Approximate values from a learned model (not calculations)

Within ML-r²SCAN+rVV10, amorphous Al63La17Y14Zr6 oxide (remark: a learned potential made the glass) is found to have a formation energy of -3.45 eV/atom. Within ML-r²SCAN+rVV10, amorphous gallium-tellurium-selenium (18 at.% Ga, 67 at.% Te and 15 at.% Se) (remark: a learned potential made the glass) is found to have a formation energy of -0.12 eV/atom. Within ML-r2SCAN meta-GGA, amorphous nickel-niobium (63 at.% Ni and 37 at.% Nb) (remark: a learned potential made the glass) is found to have a formation energy of -0.10 eV/atom. (Al2O3)0.333(HfO2)0.547(ZrO2)0.12 glass was studied in ML-r²SCAN+rVV10 (remark: a learned potential made the glass), where its formation energy equals -3.49 eV/atom. amorphous In65Al20Zr15 oxide was studied in ML-r²SCAN+rVV10 (remark: a learned potential made the glass), where its formation energy equals -2.37 eV/atom. Within ML-r2SCAN meta-GGA, amorphous cobalt-hafnium-iron-phosphorus (37 at.% Co, 27 at.% Hf, 25 at.% Fe and 11 at.% P) (remark: a learned potential made the glass) is found to have a formation energy of -0.26 eV/atom. Within ML-r²SCAN+rVV10, amorphous Sn21.9Si9.4Bi2.4O66.3 (remark: a learned potential made the glass) is found to have a formation energy of -2.03 eV/atom. Within ML-r2SCAN meta-GGA, amorphous tungsten-magnesium (57 at.% W and 43 at.% Mg) (remark: a learned potential made the glass) is found to have a formation energy of 0.44 eV/atom.